Task: estimate the ML-DFT-HSE06 result for Ag replacing Ti (AgTi) in titanium dioxide (TiO2) (Pbcn) (remark: further charges may be stable).
Answer: acceptor level (0/-1) below E_c 2.84 eV

Q: What does ML-DFT-r2SCAN give for CaGdPd2As2 (P6_3/mmc)?
A: The minimum unscreened ħω_p over polarizations is 1.45 eV.

Task: estimate the ML-r2SCAN+rVV10 shifted to the HSE06 gap result for Bi2P4O13 (C2/c).
Answer: α_direct at λ = 589 nm 0.0 per μm

Task: estimate the ML-DFT-r2SCAN result for AlNi2Rh (R-3m).
Answer: ratio of absorption cross-section to particle volume for a small sphere suspended in water at wavelengths of 400 to 700 nm 15.9 μm²/μm³

Q: What does ML-r2SCAN+rVV10 shifted to the HSE06 gap give for Ba2LaAlSe5 (Cmc2_1)?
A: The α_direct at λ = 589 nm is 0.0 per μm.

Q: What does ML-DFT-r2SCAN give for TiCu2Mg2 (Pmmn)?
A: The minimum plasma frequency is 2.56 eV.

Q: What does ML-DFT-r2SCAN give for K2SrZn2As3P2 (Cm)?
A: The V/N is 24.6 Å^3/atom.

Q: What does ML-r2SCAN+rVV10 give for SrCaY2Te4 (P2/m)?
A: The Re(ε) at 633 nm is 2.0.

Q: What does ML-DFT-r2SCAN give for CaCuF4 (Cmc2_1) (T/K = 300)?
A: The percentage of the inverse lifetime of heat-carrying phonons due to four-phonon collisions is 18.5.

Task: estimate the ML-r2SCAN+rVV10 result for Ba2HfH7C10Br7 (R3m).
Answer: effective mass of conduction electrons within the a–b plane 3.5 m_0

Q: What does ML-r2SCAN+rVV10 give for cadmium germanium arsenide (CdGeAs2) (I-42d)?
A: The elastic stiffness constant C11 is 94 GPa.

Q: What does ML-r2SCAN+rVV10 shifted to the HSE06 gap give for C10H10I2CdN2S2 (Fdd2)?
A: The direct absorption edge (α = 10 μm⁻¹) is 3.72 eV.